{"compound": "Ni2Te3Au8S3", "space_group": "Pm", "method": "ML-r²SCAN", "modulus of rigidity [GPa]": 14}
{"compound": "Zr14Ho2YPrSe26S2", "space_group": "P-1", "method": "ML-GGA-PBEsol", "modulus of rigidity [GPa]": 31}
{"compound": "Zn10Ru5PtAu4", "space_group": "Imm2", "method": "ML-r²SCAN", "modulus of rigidity [GPa]": 59}
{"compound": "ZrCu8In3", "space_group": "P3m1", "method": "ML-r²SCAN", "modulus of rigidity [GPa]": 51}